Machine-learning estimates for materials that may not exist.

compound  symmetry  system  theory  remark  result
Na2VO3  No. 36  antisite Na on the vanadium sublattice, in the growth that favours it most  ML-r²SCAN with HSE06 band edges  further charges may be stable  formation energy with the Fermi level at midgap 2.54 eV
MgCdZnS3  Cc  F on S's site  an ML model of the study of a defect (r²SCAN+rVV10, against HSE06's band edges)  further charges may be stable  defect formation enthalpy at mid-gap EF under the growth conditions most favourable to the defect 1.05 eV
ordered Mg0.5Zn0.5Se  No. 26  Li dopant on a Mg site  an ML model of the study of a defect (r²SCAN, against HSE06's band edges, with one trapped carrier's self-interaction removed)  further charges may be stable  defect formation enthalpy at mid-gap EF under the growth conditions most favourable to the defect 0.06 eV
Ca3ZrSi2O9  P21/c  Li on Ca's site, in the growth that favours it most  ML-r²SCAN with HSE06 band edges  further charges may be stable  formation energy with the Fermi level at midgap 0.13 eV
Hg2BeS2Se  No. 36  H interstitial  an ML model of the study of a defect (r²SCAN+rVV10, against HSE06's band edges)  further charges may be stable  defect formation enthalpy at mid-gap EF under the growth conditions most favourable to the defect 0.95 eV
CaHfF6  No. 67  Ca interstitial, in the growth that favours it most  ML-r²SCAN with HSE06 band edges  further charges may be stable  formation energy with the Fermi level at midgap -1.36 eV
CaSeO4  No. 14  La dopant on a Ca site, in the growth that favours it most  ML-r²SCAN with HSE06 band edges  further charges may be stable  formation energy with the Fermi level at midgap 0.15 eV
Sr3Ta6Si4O26  No. 189  Ti dopant on a Ta site, in the growth that favours it most  ML-r²SCAN with HSE06 band edges  further charges may be stable  formation energy with the Fermi level at midgap 0.52 eV
HgYScO4  No. 62  Na interstitial  an ML model of the study of a defect (r²SCAN, against HSE06's band edges, with one trapped carrier's self-interaction removed)  further charges may be stable  defect formation enthalpy at mid-gap EF under the growth conditions most favourable to the defect 1.85 eV
USn2Se4  No. 55  Se monovacancy, in the growth that favours it most  ML-r²SCAN with HSE06 band edges  further charges may be stable  formation energy with the Fermi level at midgap 1.51 eV
Ca3YN3  P63/m  C on N's site, in the growth that favours it most  ML-r²SCAN with HSE06 band edges  further charges may be stable  formation energy with the Fermi level at midgap 1.84 eV
CsInSb  No. 12  H interstitial  an ML model of the study of a defect (r²SCAN, against HSE06's band edges)  further charges may be stable  defect formation enthalpy at mid-gap EF under the growth conditions most favourable to the defect 1.30 eV
W2OS3  No. 6  O interstitial, in the growth that favours it most  ML-r²SCAN+rVV10 with HSE06 band edges  further charges may be stable  formation energy with the Fermi level at midgap 2.46 eV
RaAl2(P2O7)2  No. 4  Cr dopant on an Al site, in the growth that favours it most  ML-r²SCAN with HSE06 band edges  further charges may be stable  formation energy with the Fermi level at midgap 0.25 eV
MgZn2O3  No. 36  antisite O on the Zn sublattice, in the growth that favours it most  ML-r²SCAN+rVV10 with HSE06 band edges  further charges may be stable  formation energy with the Fermi level at midgap 4.64 eV
ZnF2  No. 136  O dopant on a F site, in the growth that favours it most  ML-r²SCAN with HSE06 band edges  further charges may be stable  formation energy with the Fermi level at midgap 1.55 eV
Ba3Ir(CN)3  No. 176  S dopant on a N site, in the growth that favours it most  ML-r²SCAN with HSE06 band edges  further charges may be stable  formation energy with the Fermi level at midgap 3.05 eV
Pb3Ge2Se6  R-3c  Se vacancy, in the growth that favours it most  ML-r²SCAN with HSE06 band edges  further charges may be stable  formation energy with the Fermi level at midgap 0.92 eV
Ga5As3S3  No. 25  C dopant on an As site, in the growth that favours it most  ML-r²SCAN with HSE06 band edges  further charges may be stable  formation energy with the Fermi level at midgap 1.54 eV
LaY3Bi4S9O3  No. 62  antisite Bi on the Y sublattice, in the growth that favours it most  ML-r²SCAN with HSE06 band edges  further charges may be stable  formation energy with the Fermi level at midgap 0.14 eV
RbDyO2  No. 166  Fe dopant on a Dy site, in the growth that favours it most  ML-r²SCAN with HSE06 band edges  further charges may be stable  formation energy with the Fermi level at midgap 1.64 eV
Sc2Se3  No. 70  Se interstitial, in the growth that favours it most  ML-r²SCAN+rVV10 with HSE06 band edges  further charges may be stable  formation energy with the Fermi level at midgap 1.70 eV
AgCuIn10S16  No. 88  Cu monovacancy, in the growth that favours it most  ML-r²SCAN with HSE06 band edges  further charges may be stable  formation energy with the Fermi level at midgap 0.53 eV
BiMo2O7(O3)  No. 11  F interstitial  an ML model of the study of a defect (r²SCAN, against HSE06's band edges)  further charges may be stable  defect formation enthalpy at mid-gap EF under the growth conditions most favourable to the defect 0.99 eV